Estimates, from a fitted model

Table. ML-estimated band gap [electronvolts].
Sb2PbS4, 1.54
Ga0.878In0.122As0.47Sb0.53, 0.65
Ba2Sb2Te5, 0.67
LiNdSe2, 2.43
tetragonal LaV2BiO8 [I41/amd, #141], 2.61
CsCd4Al5S12, 3.43
Ga1.93Al0.07O3, 5.03
Sr21Mg4Bi18, 0.37